A fitted model's guesses for possibly hypothetical materials.

[ML-r²SCAN] Zn2Ti3O8 (P4332): estimated band gap = 3.2 eV